ML-r²SCAN predicts that hexagonal Ru3Sc3Sb2Si [P-62m] (remark: probably metallic, and in good metals electrons carry most of the heat) has an amorphous limit of the lattice thermal conductivity of 1.01 W/m-K.
ML-r²SCAN predicts that TiNi4Zn2Ge [P4/mmm] (remark: probably metallic, and in good metals electrons carry most of the heat) has an amorphous limit of the lattice thermal conductivity of 1.08 W/m-K.
ML-r2SCAN+rVV10 predicts that ZrO(IO3)2 [Cmc21] has an amorphous limit of the lattice thermal conductivity of 0.88 W/m-K.
ML-r²SCAN gives tetragonal RuCo6V2Ti3 [P4322] (remark: probably metallic, and in good metals electrons carry most of the heat) an amorphous limit of the lattice thermal conductivity of 1.38 W/m-K.
ML-r²SCAN predicts that Y3In4Al2 [P-6] (remark: probably metallic, and in good metals electrons carry most of the heat) has an amorphous limit of the lattice thermal conductivity of 0.658 W/m-K.
ML-r²SCAN gives ZnB9C [R-3m] an amorphous limit of the lattice thermal conductivity of 3.10 W/m-K.
ML-r2SCAN+rVV10 predicts that InAgTe2P4S10 [C2] has an amorphous limit of the lattice thermal conductivity of 0.485 W/m-K.
ML-r²SCAN predicts that monoclinic Sn4GaSc7O4 [Pm] (remark: probably metallic, and in good metals electrons carry most of the heat) has an amorphous limit of the lattice thermal conductivity of 0.795 W/m-K.
ML-r²SCAN predicts that tetragonal AlZnCu2Pt2Ti2 [P-4m2] (remark: probably metallic, and in good metals electrons carry most of the heat) has an amorphous limit of the lattice thermal conductivity of 0.827 W/m-K.
ML-r2SCAN+U predicts that orthorhombic Ru2In2NpKF18 [P212121] has an amorphous limit of the lattice thermal conductivity of 0.732 W/m-K.
ML-r²SCAN predicts that orthorhombic Tb4C2N [Cmcm] (remark: probably metallic, and in good metals electrons carry most of the heat) has an amorphous limit of the lattice thermal conductivity of 0.84 W/m-K.
ML-r²SCAN predicts that PbF3 [Fm-3m] has an amorphous limit of the lattice thermal conductivity of 0.562 W/m-K.
ML-r²SCAN predicts that La6SiSn2 [P-62m] (remark: probably metallic, and in good metals electrons carry most of the heat) has an amorphous limit of the lattice thermal conductivity of 0.391 W/m-K.
ML-r²SCAN predicts that tetragonal IrTaHf2 [P4/mmm] (remark: probably metallic, and in good metals electrons carry most of the heat) has an amorphous limit of the lattice thermal conductivity of 0.628 W/m-K.
ML-r2SCAN+U gives monoclinic AgTlKCl4 [C2/m] an amorphous limit of the lattice thermal conductivity of 0.312 W/m-K.
ML-r²SCAN predicts that rhombohedral SnCo2Ti13ZrLa [R-3m] (remark: probably metallic, and in good metals electrons carry most of the heat) has an amorphous limit of the lattice thermal conductivity of 0.90 W/m-K.
ML-r2SCAN+rVV10 gives orthorhombic GaZnSr3 [Cmcm] (remark: probably metallic, and in good metals electrons carry most of the heat) an amorphous limit of the lattice thermal conductivity of 0.405 W/m-K.
ML-r²SCAN predicts that monoclinic Ga5Rh2V [C2/m] (remark: probably metallic, and in good metals electrons carry most of the heat) has an amorphous limit of the lattice thermal conductivity of 0.96 W/m-K.
ML-r²SCAN gives monoclinic Fr3Ge4Te2MoP [P21/m] an amorphous limit of the lattice thermal conductivity of 0.249 W/m-K.
ML-r²SCAN gives tetragonal Au2MgBa3F3 [I4mm] (remark: probably metallic, and in good metals electrons carry most of the heat) an amorphous limit of the lattice thermal conductivity of 0.438 W/m-K.
ML-r²SCAN gives VS [P63/mmc] an amorphous limit of the lattice thermal conductivity of 1.30 W/m-K.
ML-r2SCAN+rVV10 predicts that triclinic C22H22CoN8O6S2 [P-1] has an amorphous limit of the lattice thermal conductivity of 1.01 W/m-K.
ML-r²SCAN predicts that hexagonal Sr9Ge14Rh8Au9 [P6/mmm] (remark: probably metallic, and in good metals electrons carry most of the heat) has an amorphous limit of the lattice thermal conductivity of 0.597 W/m-K.
ML-r²SCAN gives monoclinic Os2Ta9Ba6K5O38 [Cc] an amorphous limit of the lattice thermal conductivity of 1.02 W/m-K.
ML-r²SCAN gives rhombohedral SnSc2CaO6 [R-3] an amorphous limit of the lattice thermal conductivity of 1.43 W/m-K.
ML-r²SCAN predicts that Na2Pd(CO2)4 [P21/c] has an amorphous limit of the lattice thermal conductivity of 0.93 W/m-K.
ML-r²SCAN gives Zn2CrIr5B2 [P4/mbm] (remark: probably metallic, and in good metals electrons carry most of the heat) an amorphous limit of the lattice thermal conductivity of 1.10 W/m-K.
ML-r2SCAN+rVV10 predicts that orthorhombic ordered Mg0.5Cd0.5S [Pna21] has an amorphous limit of the lattice thermal conductivity of 0.636 W/m-K.
ML-r²SCAN predicts that tetragonal ZnPd3Cu2 [P4mm] (remark: probably metallic, and in good metals electrons carry most of the heat) has an amorphous limit of the lattice thermal conductivity of 0.90 W/m-K.
ML-r²SCAN predicts that RaMnN2 [Pnma] (remark: probably metallic, and in good metals electrons carry most of the heat) has an amorphous limit of the lattice thermal conductivity of 0.647 W/m-K.
ML-r²SCAN predicts that monoclinic SnIr2Mg2 [P21/m] (remark: probably metallic, and in good metals electrons carry most of the heat) has an amorphous limit of the lattice thermal conductivity of 0.686 W/m-K.
ML-r²SCAN gives monoclinic AlPd2 [Cm] (remark: probably metallic, and in good metals electrons carry most of the heat) an amorphous limit of the lattice thermal conductivity of 0.95 W/m-K.